non-crystalline S₀.₇Ga₀.₁₇Ge₀.₁₃
functional: ML-r2SCAN+D3
remark: a learned potential made the glass
formation energy: -0.3 eV/atom

stack with a mixed oxide of lithium (50%) and strontium (50%) between amorphous SiO₂ and amorphous HfO₂
functional: ML-r2SCAN
remark: a learned potential made the glass; this method failed a lab check; the HfO2 is largely crystalline
threshold shift: -1.05 V

SrGaNi8As3 (space group P4/mmm)
functional: ML-r2SCAN
predicted band gap: 0.0 eV

RbKCoCl₄ (space group No. 11), at T = 300 K
functional: ML-r2SCAN+U
isotopically pure lattice thermal conductivity: 0.5 W/(m K)